Estimates for ideal, clean interfaces

We ran estimated r2SCAN+rVV10 on LaN(100) on top of Rb$_2$S(110) and found that its ideal work of separation (W$_{sep}$) is 0.45 J m⁻².
When Ni$_2$Si(101) on top of Rh(110) is calculated with estimated r2SCAN+rVV10, the ideal work of separation (W$_{sep}$) is 4.54 J m⁻².
We ran estimated r2SCAN+rVV10 on Hf$_2$Si(101) on top of ThN(100) and found that its ideal work of separation (W$_{sep}$) is 2.26 J m⁻².
When YSi(111) on top of ZrAl$_3$(001) is calculated with estimated r2SCAN+rVV10, the ideal work of separation (W$_{sep}$) is 2.17 J m⁻².
We ran estimated r2SCAN+rVV10 on the NiGe(011)–Rh(001) interface (remark: this method has passed no lab check, and failed one on pairs that react) and found that its separation work is 3.73 J m⁻².
When CoPt(100) on top of TbN(100) is calculated with estimated r2SCAN+rVV10 (remark: this method failed a lab check: work of separation), the ideal work of separation (W$_{sep}$) is 2.8 J m⁻².
We ran estimated r2SCAN+rVV10 on I-42d CuInSe2(101) on I4/mmm Ba2ZnN2(110) and found that its ideal work of separation (W$_{sep}$) is 1.21 J m⁻².
When YGe(111) on top of TiAl(001) is calculated with estimated r2SCAN+rVV10, the ideal work of separation (W$_{sep}$) is 3.38 J m⁻².
We ran estimated r2SCAN+rVV10 on PtAl(110) on top of Ca$_3$BiN(110) (remark: this method failed a lab check: work of separation) and found that its ideal work of separation (W$_{sep}$) is 2.28 J m⁻².
When Cu(111) on top of cubic GeTe(111) is calculated with estimated r2SCAN+rVV10 (remark: this method failed a lab check: work of separation), the ideal work of separation (W$_{sep}$) is 1.13 J m⁻².
When InP(111)A on top of AlAs(111)A is calculated with estimated r2SCAN+rVV10, the ideal work of separation (W$_{sep}$) is 1.63 J m⁻².
When NaBr(110) on top of TiS$_3$(10$\bar{1}$) is calculated with estimated r2SCAN+rVV10, the ideal work of separation (W$_{sep}$) is 0.26 J m⁻².
When P6/mmm TaB2(10-11) on Pm-3m MgPd(110) is calculated with estimated r2SCAN+rVV10, the ideal work of separation (W$_{sep}$) is 2.79 J m⁻².
When CoSn$_2$(101) on top of RbSmSe$_2$(10$\bar{1}$1) is calculated with estimated r2SCAN+rVV10 (remark: this method failed a lab check: work of separation), the ideal work of separation (W$_{sep}$) is 0.43 J m⁻².
When P42/n Nb3Si(100) on Cmcm HfGe2(010) is calculated with estimated r2SCAN+rVV10, the ideal work of separation (W$_{sep}$) is 3.65 J m⁻².
We ran estimated r2SCAN+rVV10 on F-43m AlAs(110) on Cc Cu2SiSe3(010) and found that its ideal work of separation (W$_{sep}$) is 1.58 J m⁻².